Predictions of a model fitted to DFT for known or invented materials (not simulated directly)

Q: What does ML-DFT (r2SCAN) give for ordered Al0.25Ga0.75CoSn (No. 42)?
A: The modulus of rigidity is 63 GPa.

Q: What does ML-DFT (r2SCAN) give for K4CaF6 (R-3c)?
A: The modulus of rigidity is 16.7 GPa.

Q: What does ML-DFT (r2SCAN) give for Pb3RhGa (No. 11)?
A: The modulus of rigidity is 14.1 GPa.

Task: estimate the ML-r²SCAN+U result for Ni3V3B2O13 (No. 35).
Answer: modulus of rigidity 95 GPa

Task: estimate the ML-DFT (r2SCAN) result for K4NaLiP18 (P1).
Answer: modulus of rigidity 6.2 GPa

Q: What does ML-DFT (r2SCAN) give for Au4Al8YLa7 (No. 166)?
A: The modulus of rigidity is 34.4 GPa.

Q: What does ML-r²SCAN+rVV10 give for Hg3Se2S (No. 44)?
A: The modulus of rigidity is 13.1 GPa.

Task: estimate the ML-r²SCAN+U result for MnLi3O2F2 (No. 9).
Answer: modulus of rigidity 51 GPa

Task: estimate the ML-r²SCAN+rVV10 result for RhLi5C2O8 (No. 5).
Answer: modulus of rigidity 41.1 GPa

Q: What does ML-r²SCAN+rVV10 give for Ba2Cs2O3 (No. 15)?
A: The modulus of rigidity is 7.9 GPa.

Q: What does ML-DFT (r2SCAN) give for Sn4PdCa (No. 11)?
A: The modulus of rigidity is 18.0 GPa.

Q: What does ML-DFT (r2SCAN) give for VZnB3 (P-3m1)?
A: The modulus of rigidity is 106 GPa.